Surrogate-model predictions

baddeleyite (ZrO$_2$), ($\mathrm{Si_{Zr}}$ + $\mathrm{P_{Zr}}$) complex; ML-estimated HSE06 hybrid DFT (remark: shallow levels aren't counted); transition level below conduction band (+3/+2) 5 eV
zinc-blende GaAs in F-43m, Al on Ga's site next to C on Ga's site; surrogate HSE06 hybrid DFT (remark: shallow levels aren't counted); transition level below conduction band (+1/-1) 0.11 eV
rutile GeO2 in P42/mnm, K on Ge's site next to Si on Ge's site; estimated HSE06 hybrid DFT (remark: shallow levels aren't counted); transition level below conduction band (0/-1) 2.76 eV
C in Fd$\bar{3}$m, #227, ($\mathrm{Mn_{i}}$ + $\mathrm{Zn_{C}}$) complex; estimated HSE06 hybrid DFT (remark: shallow levels aren't counted); transition level below conduction band (+2/+1) 5.01 eV
α-quartz SiO$_2$ in P3$_2$21, #154, ($\mathrm{Ge_{Si}}$ + $\mathrm{Be_{Si}}$) complex; ML-estimated HSE06 hybrid DFT (remark: shallow levels aren't counted); transition level below conduction band (0/-1) 5.63 eV
Ge, ($\mathrm{Mn_{i}}$ + $\mathrm{Sb_{Ge}}$) complex; estimated HSE06 hybrid DFT (remark: shallow levels aren't counted); transition level below conduction band (+1/0) 0.06 eV
rutile SnO$_2$ in P4$_2$/mnm, #136, ($\mathrm{H_{i}}$ + $\mathrm{C_{i}}$) complex; ML-estimated HSE06 hybrid DFT (remark: shallow levels aren't counted); transition level below conduction band (+5/+3) 1.54 eV
HfO2 in Pca21, Mg on Hf's site next to W on Hf's site; estimated HSE06 hybrid DFT (remark: shallow levels aren't counted); transition level below conduction band (-6/-8) 0.1 eV
4H-SiC, ($\mathrm{Mn_{i}}$ + $\mathrm{Al_{Si}}$) complex; estimated HSE06 hybrid DFT (remark: shallow levels aren't counted); transition level below conduction band (+2/+1) 2.47 eV
zinc-blende SiGe in F-43m, Ag on Si's site next to P on Si's site, an ordered alloy; estimated HSE06 hybrid DFT (remark: shallow levels aren't counted); transition level below conduction band (+1/0) 0.95 eV
β-Si3N4 in P63/m, vacancy of N next to interstitial vanadium (V, which isn't a vacancy); ML-predicted HSE06 hybrid DFT (remark: shallow levels aren't counted); transition level below conduction band (-2/-3) 0.14 eV
ordered Hf$_{0.5}$Zr$_{0.5}$O$_2$ in Pc, #7, ($\mathrm{Hf_{O}}$ + $\mathrm{Ca_{Hf}}$) complex, an ordered alloy; ML-estimated HSE06 hybrid DFT (remark: shallow levels aren't counted); transition level below conduction band (0/-1) 1.46 eV
2H-WS$_2$ in P6$_3$/mmc, #194, ($\mathrm{Ge_{W}}$ + $\mathrm{As_{S}}$) complex; ML-estimated HSE06 hybrid DFT (remark: shallow levels aren't counted); transition level below conduction band (0/-1) 1.16 eV
AlN, ($\mathrm{Sn_{Al}}$ + $\mathrm{Mg_{Al}}$) complex; ML-predicted HSE06 hybrid DFT (remark: shallow levels aren't counted); transition level below conduction band (0/-2) 0.64 eV
Si, ($\mathrm{Na_{i}}$ + $\mathrm{Cl_{i}}$) complex; surrogate HSE06 hybrid DFT (remark: shallow levels aren't counted); transition level below conduction band (+2/+1) 0.44 eV
2H-MoS$_2$, ($\mathrm{Sr_{Mo}}$ + $\mathrm{Sn_{Mo}}$) complex; ML-HSE06 hybrid DFT (remark: shallow levels aren't counted); transition level below conduction band (-1/-2) 0.81 eV